Predictions of a model fitted to DFT:

When interstitial Zn in NaZnP in P4/nmm is calculated with ML-r2SCAN with HSE06 band edges (remark: further charges may be stable), the transition level ε(1+/0) measured from the VBM is 0.94 eV.
When carbon replacing oxygen in Sc4P2O11 in P-1 is calculated with ML-HSE06 (remark: further charges may be stable), the transition level ε(1+/0) measured from the VBM is 3.28 eV.
When interstitial Ac in Ac2FeN3 in Immm is calculated with ML-r2SCAN with HSE06 band edges (remark: further charges may be stable), the transition level ε(1+/0) measured from the VBM is 1.00 eV.
When strontium replacing silver in BaYAgTe3 in Cmcm is calculated with ML-r2SCAN+rVV10 with HSE06 band edges (remark: further charges may be stable), the transition level ε(1+/0) measured from the VBM is 1.32 eV.
We ran ML-r2SCAN with HSE06 band edges on sulfur replacing nitrogen in Sc4Mo3WN12 in Pbca (remark: further charges may be stable) and found that its transition level ε(1+/0) measured from the VBM is 2.22 eV.
We ran ML-r2SCAN with HSE06 band edges on a vanadium-on-nitrogen antisite in Na5V2N5 in C2/m (remark: further charges may be stable) and found that its transition level ε(1+/0) measured from the VBM is 1.67 eV.
When chlorine replacing oxygen in AuAsO4 in C2/c is calculated with ML-r2SCAN with HSE06 band edges (remark: further charges may be stable), the transition level ε(1+/0) measured from the VBM is 2.14 eV.
We ran ML-r2SCAN with HSE06 band edges on carbon replacing oxygen in lutetium tantalate in C2/c (remark: further charges may be stable) and found that its transition level ε(1+/0) measured from the VBM is 2.99 eV.
We ran ML-r2SCAN with HSE06 band edges on lithium replacing zinc in zinc aluminate in Fd-3m (remark: further charges may be stable) and found that its transition level ε(1+/0) measured from the VBM is 0.41 eV.
When Nd on Na's site in NaNdS2 in R-3m is calculated with ML-r2SCAN+rVV10 with HSE06 band edges (remark: further charges may be stable; 4f levels left out), the transition level ε(1+/0) measured from the VBM is 3.00 eV.
We ran ML-HSE06 on interstitial rubidium in Rb2KMg3H9 in R-3m (remark: further charges may be stable) and found that its transition level ε(1+/0) measured from the VBM is 3.87 eV.
We ran ML-HSE06 on samarium replacing silver in silver ditungstate in P-1 (remark: further charges may be stable; 4f levels left out) and found that its transition level ε(1+/0) measured from the VBM is 2.64 eV.
We ran ML-HSE06 on interstitial cadmium in BeCdSe2 in I-42d (remark: further charges may be stable) and found that its transition level ε(1+/0) measured from the VBM is 2.25 eV.
We ran ML-HSE06 on tin replacing indium in CaFe2O4-type strontium indate (remark: further charges may be stable) and found that its transition level ε(1+/0) measured from the VBM is 3.48 eV.
We ran ML-HSE06 on a hydrogen interstitial defect in zinc oxide in F-43m (remark: further charges may be stable) and found that its transition level ε(1+/0) measured from the VBM is 2.40 eV.
We ran ML-r2SCAN with HSE06 band edges on O vacancy in Nd2W3O12 in Pbcn (remark: further charges may be stable; 4f levels left out) and found that its transition level ε(1+/0) measured from the VBM is 3.49 eV.
When S on P's site in BaP3 in C2/m is calculated with ML-HSE06 (remark: further charges may be stable), the transition level ε(1+/0) measured from the VBM is 0.84 eV.
When N on Ge's site in GeSi in F-43m is calculated with ML-HSE06 (remark: further charges may be stable), the transition level ε(1+/0) measured from the VBM is 0.17 eV.
We ran ML-HSE06 on interstitial palladium in Cs2Pd3Se4 in Fddd (remark: further charges may be stable) and found that its transition level ε(1+/0) measured from the VBM is 0.29 eV.
When samarium replacing magnesium in Mg2HgCdSe4 in I-42m is calculated with ML-HSE06 (remark: further charges may be stable; 4f levels left out), the transition level ε(1+/0) measured from the VBM is 1.97 eV.
We ran ML-r2SCAN+rVV10 with HSE06 band edges on interstitial Te in Be4TeS3 in P-43m (remark: further charges may be stable) and found that its transition level ε(1+/0) measured from the VBM is 0.98 eV.
We ran ML-r2SCAN with HSE06 band edges on arsenic replacing sulfur in NdPS in Pnma (remark: further charges may be stable; 4f levels left out) and found that its transition level ε(1+/0) measured from the VBM is 0.23 eV.
When iron replacing silicon in SrSi4O9 in P-6c2 is calculated with ML-HSE06 (remark: further charges may be stable), the transition level ε(1+/0) measured from the VBM is 0.78 eV.
We ran ML-DD-RSH-CAM on tungsten replacing niobium in NbO(AsO4) in P2_12_12_1 (remark: further charges may be stable) and found that its transition level ε(1+/0) measured from the VBM is 4.51 eV.